Values estimated by a neural network for possibly hypothetical materials (not simulated directly).

Calculations on monoclinic Ba3Sr3Te2RhI3 [No. 12] with ML-r²SCAN+rVV10 yield a formation energy of -1.54 eV/atom.
With ML-r2SCAN meta-GGA, we obtain for tetragonal ScZr2Ga2 [No. 127] a formation energy of -0.60 eV/atom.
Calculations on tetragonal Zr3S2 [No. 139] with ML-r²SCAN+rVV10 yield a formation energy of -1.46 eV/atom.
Calculations on triclinic HfAl3Ir2Pd2 [No. 1] with ML-r2SCAN meta-GGA yield a formation energy of -0.92 eV/atom.